Estimates, from a fitted model

For each compound: ML-estimated lattice part of the thermal conductivity [W/(m K)]; ML-estimated volume per atom [Å³]; ML-estimated melting point [K]; ML-estimated enthalpy of formation ΔH_f [eV atom⁻¹]; ML-estimated Debye characteristic temperature [K]
K4LaAl4Ni2As8 = 2.0, 24.4, 1400, -0.72, 244
NaTb3GeS7 = 1.3, 20.9, 1500, -1.78, 293
ZnPdSb6 = 1.7, 25.5, 770, -0.20, 223
Sr5Cd4Ga2Sb4As4 = 1.0, 27.9, 1200, -0.73, 219
Zr5AgBi3 = 2.9, 22.7, 1800, -0.54, 242
Pr0.9Fe3.96Se0.04Sb12 = 1.3, 22.3, 1200, -0.21, 301
Ca0.98Sb10.872Mo4As1.208 = 1.9, 22.8, 1300, -0.22, 280
Ge2TeS [R3m] = 1.2, 24.0, 830, -0.24, 197
ordered EuTeS3 = 1.5, 24.8, 1100, -1.05, 206
Zr0.04Hf0.96N0.94 = 61, 11.62, 3600, -1.93, 438
BCu3Rh3 = 4.2, 11.95, 1300, -0.15, 360
AlCoAu = 4.7, 13.84, 1300, -0.32, 300
La0.801Ba0.089Fe4Sb12.02 = 1.5, 22.5, 1200, -0.22, 309
NaAs2Pt = 1.9, 20.7, 1100, -0.48, 212
ZrSeO = 6.2, 16.79, 2000, -2.68, 365
GaCoAg = 2.7, 14.16, 1000, -0.07, 286
SiAg2HgTe4 = 0.33, 30.2, 910, -0.14, 146
Hf3.2Fe1.8P = 8, 16.25, 2000, -0.66, 324
CoNb0.34SbTi0.51 = 5.3, 17.39, 1600, -0.51, 380
orthorhombic Cu0.004Au0.006Bi2S3 [Pnma] = 1.0, 25.2, 1000, -0.29, 193
monoclinic AsOs0.3Ru0.7S [P2_1/c] = 15, 16.12, 1600, -0.54, 454
Ba3GeS = 0.68, 36.5, 1500, -1.25, 188
BaBi2Se4 = 0.77, 30.4, 1200, -0.87, 169
FeCuGe = 3.3, 12.93, 1100, -0.04, 344